Surrogate-model predictions

Formula & Case & Theory & Migration barrier [eV] \\
\hline
3C-SiC & lutetium interstitial migration, charge state +3 & ML-HSE & 2.81 \\
polar orthorhombic HfO₂ & iron interstitial migration, charge state +1 & ML-estimated HSE & 2.3 \\